{"formula": "Gd6Ni2Pd intermetallic", "sg": "P-31m", "xc": "ML-r²SCAN+rVV10", "shear modulus [GPa]": 17.2}
{"formula": "ScSb3O6(PO4)2", "sg": "R-3m", "xc": "ML-r²SCAN+rVV10", "shear modulus [GPa]": 70}
{"formula": "Zn3Ga13 intermetallic", "sg": "P63mc", "xc": "ML-DFT (r2SCAN)", "shear modulus [GPa]": 14.6}
{"formula": "strontium calcium sulfide (SrCaS2)", "sg": "P63/mmc", "xc": "ML-r²SCAN+rVV10", "shear modulus [GPa]": 37.5}